Surrogate-model predictions

Formula & Theory & Remark & Interfacial work of separation [J m-2] \\
\hline
P$\bar{6}$m2 tungsten mononitride (0001)/P6/mmm tantalum diboride (10$\bar{1}$1) & ML-predicted r2SCAN+rVV10 & - & 4.88 \\
I4/mcm dimolybdenum boride (211)/P4/mmm FeNi(001) & ML-predicted r2SCAN+rVV10 & - & 4.97 \\
P-3m1 Nd2O2S(0001) on Fm-3m Rb2PtCl6(111) & ML-predicted r2SCAN+rVV10 & - & 0.64 \\
I4$_1$/amd molybdenum monoboride (001)/P6$_3$/mmc gallium(II) sulfide (0001) & ML-predicted r2SCAN+rVV10 & this method failed a lab check: work of separation & 0.8 \\
P63/mmc Cr2AlC(0001) on Pnma SrCO3(100) & ML-predicted r2SCAN+rVV10 & this method failed a lab check: work of separation & 1.26 \\
I4/m Ti$_5$Te$_4$(110)/P4$_2$/mnm magnesium fluoride (100) & ML-predicted r2SCAN+rVV10 & this method failed a lab check: work of separation & 0.27 \\
R-3m Pt2Te3(0001) on Imma BaPbO3(110) & ML-predicted r2SCAN+rVV10 & this method failed a lab check: work of separation & 0.75 \\
P63/mmc Ta3AlC2(0001) on I4/mcm Hf2Ge(101) & ML-predicted r2SCAN+rVV10 & - & 4.24 \\
R32 nickel subsulfide (21$\bar{3}$1)/P6$_3$/mmc boron nitride (0001) & ML-predicted r2SCAN+rVV10 & this method failed a lab check: work of separation & 0.29 \\
R$\bar{3}$m PtCoO$_2$(0001)/Fm$\bar{3}$m terbium nitride (100) & ML-predicted r2SCAN+rVV10 & this method failed a lab check: work of separation & 3.95 \\
P63/mmc Ti(0001) on I4/mcm Pt3Ge(112) & ML-predicted r2SCAN+rVV10 & - & 5.21 \\
P6/mmm LaGa2(10-11) on R-3c AlF3(10-14) & ML-predicted r2SCAN+rVV10 & this method failed a lab check: work of separation & 0.82 \\